crystal; space group; system; method; remark; result
Ni₂LaSi₂; I4/mmm, no. 139; (1 0 1) surface plane; ML-DFT-r2SCAN; -; γ_surf 1.58 J m⁻²
double-layer PdPS; -; -; ML-r2SCAN+rVV10; this method failed a lab check; interlayer separation energy 0.440 J m⁻²